Estimates for ideal, clean interfaces

* InTaO4(110) with an AlB2(0001) overlayer: ML-predicted r2SCAN+rVV10 (remark: this method failed a lab check: work of separation) work of separation 1.67 J/m²
* BaBiO3(10-1) with a MgWO4(110) overlayer: ML-predicted r2SCAN+rVV10 work of separation 1.14 J/m²
* PdCoO2(0001) with an YCu5(11-21) overlayer: ML-predicted r2SCAN+rVV10 work of separation 4.45 J/m²
* PtGe(001) with a Ti(10-11) overlayer: ML-predicted r2SCAN+rVV10 work of separation 3.87 J/m²
* SmSI(0001) with a LaCuOS(102) overlayer: ML-predicted r2SCAN+rVV10 work of separation 0.36 J/m²
* BaPbO3(001) with a Na2Se(110) overlayer: ML-predicted r2SCAN+rVV10 work of separation 0.99 J/m²
* I41md NbAs(001) on C2/m ZnV2O6(201): ML-predicted r2SCAN+rVV10 (remark: this method failed a lab check: work of separation) work of separation 3.24 J/m²
* YPO4(110) with a Ba3MgNb2O9(0001) overlayer: ML-predicted r2SCAN+rVV10 work of separation 1.24 J/m²
* RuAl2(001) with an AlB2(0001) overlayer: ML-predicted r2SCAN+rVV10 (remark: this method failed a lab check: work of separation) work of separation 3.14 J/m²
* MoC(10−10)–La(001) interface: ML-predicted r2SCAN+rVV10 (remark: this method has passed no lab check, and failed one on pairs that react) work of separation 3.63 J/m²
* CuTe(001) with a HoS(100) overlayer: ML-predicted r2SCAN+rVV10 work of separation 0.88 J/m²
* CaMg2As2(0001) with a Ti3Al(0001) overlayer: ML-predicted r2SCAN+rVV10 (remark: this method failed a lab check: work of separation) work of separation 1.5 J/m²
* MgSiN2(010) with an AlGaN2(100) [wurtzite (11-20)] overlayer: ML-predicted r2SCAN+rVV10 work of separation 4.93 J/m²
* Im-3m Ta(110) on P2/c GdTaO4(001): ML-predicted r2SCAN+rVV10 (remark: this method failed a lab check: work of separation) work of separation 1.96 J/m²
* rhombohedral CuAlO2(01-12) with a CaSe(100) overlayer: ML-predicted r2SCAN+rVV10 work of separation 0.55 J/m²
* LuIr2(110) with a HoTl(110) overlayer: ML-predicted r2SCAN+rVV10 work of separation 3.64 J/m²